Surrogate-model predictions

crystal; symmetry; system; theory; result
CuAu-I ordered InGaAs2; P-4m2; nearest-neighbor pair of a vacant Ga site and Ag at a Ga site, an ordered alloy; estimated HSE06; binding energy for all-neutral constituents 0.75 eV
wurtzite AlN; P63mc; Zr_Al substitution beside Fe at an Al site; ML-HSE06; neutral binding energy 2.08 eV